These calculated values have been blurred a little, so none is exact

We ran approximate r2SCAN meta-GGA on B interstitial migration in ordered crystalline indium gallium zinc oxide (q=+3) and found that its E_m along [0 1 0] is 1.44 eV. We ran approximate HSE06 hybrid DFT on As interstitial migration in θ-aluminum(III) oxide (q=-1) and found that its E_m along [0 1 0] is 0.75 eV.